Machine-learning estimates for possibly hypothetical materials (not calculations):

| formula | symmetry | system | theory | IP [eV] |
|---|---|---|---|---|
| Eu7H12Cl2 | No. 174 | (10-10) face, from the bulk band edges | ML-HSE06 hybrid DFT | 3.28 |
| BaZrVO5 | No. 15 | (100) face, from the bulk band edges | ML-HSE06 hybrid DFT | 4.70 |
| CsLuS2 | No. 166 | (10-110) face, from the bulk band edges | ML-r2SCAN+rVV10 | 4.39 |
| Sr3S4I2 | No. 15 | (110) face, from the bulk band edges | ML-HSE06 hybrid DFT | 6.17 |